Ni(111) on BN(0001) (layered boron nitride structure) by ML-r2SCAN+rVV10 with HSE06 band edges => n-type barrier height 3.1 eV
V3Bi3O11 (Pn-3), (110) surface plane by ML-RPBE => adsorption energy of atomic chlorine at the GGA-RPBE level -0.6 eV
Tb3ONS2 (C2/m), Zr at the Tb position (Zr_Tb) by ML-DD-RSH-CAM (remark: further charges may be stable; 4f levels left out) => ε(0/-) − Ev 3.8 eV
Rb2ThF6 (P-62m) by ML-r2SCAN meta-GGA => static dielectric constant ε0 8
Cu2B3PtW6 (R32) by ML-r2SCAN meta-GGA => formation energy per atom -0.1 eV atom⁻¹
Pt2As (P-62m) by ML-r2SCAN meta-GGA => electrical resistivity at 300 K 62 μΩ cm
Au6Sr2Te5 (I4/mmm) by ML-r2SCAN meta-GGA => Drude plasma energy ħΩ_p 2.0 eV
amorphous Al36Zr32Hf32 oxide by ML-r2SCAN meta-GGA (remark: a learned potential made the glass) => total dielectric constant (electronic + ionic) 17
Nb3Sc on amorphous ZrO2 by ML-r2SCAN meta-GGA (remark: a learned potential made the glass; this method failed a lab check) => effective metal work function 3.7 eV
glassy ZrNi (atomic ratio Zr:Ni = 73:27) by ML-r2SCAN meta-GGA (remark: a learned potential made the glass) => ΔEf -0.1 eV atom⁻¹
VHg2O4 (P42/mbc) by ML-r2SCAN+U+rVV10 => predicted band gap 1.7 eV
Sr3Bi2S6 (R-3m), neutral S vacancy, S-rich by ML-r2SCAN+rVV10 => E_f 2.3 eV
MgAs2O4 (P42/mbc) by ML-r2SCAN+U => predicted band gap 3.5 eV
junction between CdS0.9375Se0.0625 and MgSe grown on GaAs(110) by ML-HSE06 with spin–orbit coupling (remark: this method failed a lab check) => valence band discontinuity ΔEv (positive if higher in the first layer) 0.3 eV
TiSi2-type RuAl2(001)/hexagonal MoS2(0001), fit 2 by ML-r2SCAN+rVV10 with HSE06 band edges => valence band discontinuity ΔEv (positive if higher in the film) 1.1 eV
cubic NbN(100) deposited on monoclinic InTaO4(010) by ML-r2SCAN+rVV10 (remark: this method failed a lab check) => work of separation 1.8 J/m²
cubic Ir(100)/hexagonal BaAgSb(10-10) interface by ML-r2SCAN+rVV10 with HSE06 band edges (remark: this method failed a lab check) => n-type barrier height 0.7 eV
CrY3As7 (Cmcm) by ML-r2SCAN meta-GGA => bulk modulus B 82 GPa
CuAu(101)/ZrSi2(111) (C49 type) interface by ML-r2SCAN+rVV10 (remark: this method failed a lab check) => work of separation 2.3 J/m²
VRu5Ca24O36 (P-3) by ML-HSE06, on the structure from r2SCAN => ion-clamped dielectric constant 4.2
metallic silver (Ag) (I41/amd), dilute-limit Sn incorporation by ML-r2SCAN meta-GGA => dissolution energy from the elemental solute 0.1 eV
MnSSe (Pnma) by ML-r2SCAN+rVV10 (remark: without LO-TO splitting) => maximum zone-center phonon frequency (no LO-TO splitting) 364 1/cm
RhPtIrSn3 (P63/mmc) by ML-r2SCAN meta-GGA => predicted band gap 0.0 eV
Ga2Zn3CdAg2S8 (P1), Sm at the Cd position (Sm_Cd) by ML-r2SCAN with HSE06 band edges (remark: further charges may be stable; 4f levels left out) => ε(+/0) − Ev 2.6 eV